Ca7OCl12 in R-3; ML-r²SCAN+rVV10 shifted to the HSE06 gap; efficiency of an ideal solar cell 0.5 μm thick by direct absorption 0.0 %
ZrIn3Ni8Sb3Te2 in Cm, monoclinic; ML-r²SCAN; mean interband ε2 from 800 to 2500 nm 35.5
FeCoIn2 in P2/m, monoclinic; ML-r²SCAN; states at the Fermi level 0.393 per eV per atom
Mg3Sc4Se8 in C2/m; ML-r²SCAN; reflectance (633 nm) 13.5 %